Surrogate-model predictions for real and hypothetical materials (not first-principles results)

- CoMnPt [P6₃/mmc]: ML-r²SCAN reflectance (633 nm) 57.0 %